ML estimates for possibly hypothetical materials (not first-principles results):

Q: What does ML-r2SCAN+rVV10 give for the neutral point defect V_Pd in BaSrPdCu (space group R3m, no. 160)?
A: The change of the net moment by a vacancy is 0.01 μB.